Predictions of a model fitted to DFT for possibly hypothetical materials (not calculations):

Calculations on the (101) face of YCuOTe (P4/nmm) (from the bulk band edges) with ML-HSE06 hybrid DFT yield a valence band maximum below the vacuum level of 4.26 eV. With ML-r2SCAN meta-GGA, we obtain for the (10-11) face of Sr3Gd4O9 (R32) (from the bulk band edges) a valence band maximum below the vacuum level of 4.78 eV.